Please note that all values here are machine-learned estimates of the indicated method's results, not actual calculations or measurements. Some random noise has been added.

Based on surrogate r²SCAN, the segregation energy per dopant atom for Si occupying one Ge site at the Ge (001) face beneath a layer of V3Si (remark: an idealized interface) is estimated at -0.9 eV.
The surrogate r²SCAN segregation energy (dopant energy at the best interface site minus that inside the semiconductor) for an extra Zn atom between lattice sites at the interface between CaGe and Si (110) (remark: an idealized interface) is -2.10 eV.
Question: For an extra N atom between lattice sites placed at the Al0.6Si0.4O1.7-on-Si (001) interface (remark: an idealized interface; a learned potential made the glass), what is the dopant segregation energy (best interface site relative to the semiconductor interior, negative if the interface is preferred) in surrogate r²SCAN? Answer: -1.22 eV.
Note that the surrogate r²SCAN energy of segregation (dopant at the optimal interface site minus dopant in the semiconductor) for the Nb/Ge (111) heterointerface hosting the Ru_i defect (remark: an idealized interface) is -3.53 eV.
System: interstitial Ag at the interface of Si (001) with an overlayer of Tb2O3 (remark: an idealized interface; a learned potential made the glass); functional: surrogate r²SCAN; segregation energy (negative when the best interface site is more stable than a site inside the semiconductor): -1.02 eV.
With surrogate r²SCAN, the dopant segregation energy for the B_i defect at the buried interface of Er5Si3-covered Ge (111) (remark: an idealized interface) is -3.5 eV.
The predicted segregation energy per dopant atom for the Se_Si substitutional defect at the junction of Pt2Ge and Si (001) (remark: an idealized interface), using surrogate r²SCAN, is -2.2 eV.
Surrogate r²SCAN | an interface between TiSi2 and Ge (110) containing a single vanadium interstitial (remark: an idealized interface) | best-site segregation energy (interface minus semiconductor interior) | about -2.9 eV
When Al (fcc) on Si (110) with an interstitial Co atom at the interface (remark: an idealized interface) is treated with surrogate r²SCAN, the bulk-to-interface transfer energy (dopant energy at the best interface site minus that in the semiconductor) is -2.3 eV.
For reference, the surrogate r²SCAN interfacial dopant segregation energy for a single vanadium interstitial where TiOs (relaxed from COD 1537945) meets Si (111) (remark: an idealized interface) is -1.7 eV.
